Q: What does ML-HSE06+SOC give for the In0.0625Al0.9375P/Al0.1875Ga0.8125As0.5625Sb0.4375 heterojunction on a (001) InP substrate (remark: this method failed a lab check)?
A: The VBO (first layer − the second layer) is -0.89 eV.

Task: estimate the ML-HSE result for cubic Sr2CdTeO6 (space group Fm-3m).
Answer: predicted band-gap energy 3.13 eV